TiC contact on InAs (100) / ML-r²SCAN / interfacial energy: 0.86 J/m²
Zr3Si2 contact on AlN (0001) / ML-r²SCAN / interfacial energy: 2.12 J/m²